Neural-network predictions for materials that may not exist (not simulated directly):

Fm-3m Al(111)/P63/mmc SrIn2P2(10-10) interface by ML-r2SCAN+rVV10 -> shortest distance across 2.59 Å
Sn2WO6 (space group P42/mnm) by ML-r2SCAN+U -> estimated least direct gap slope with log volume -1.75 eV
Gd3MnAlO7 (space group P63) by ML-r²SCAN -> electron density of states mass 3.4 m_e
BaSr3Sn3GeS8 (space group Pm) by ML-r²SCAN -> estimated gap slope with log volume 1.70 eV
PbO(SO4) (space group C2/c) by ML-r²SCAN -> Debye temperature of the mean phonon frequency 865 K
Pt3ZnSi5 (space group C2/c) by ML-r²SCAN -> daylight through a 10 nm film 44.8 %
CeAl8GaCo4Cu5 (space group Pmmn) by ML-r²SCAN -> absorption of a small sphere in water (400 to 700 nm) 15.2 μm²/μm³
K3Pt2O6 (space group R-3) by ML-r²SCAN -> net moment 0.079 μB/atom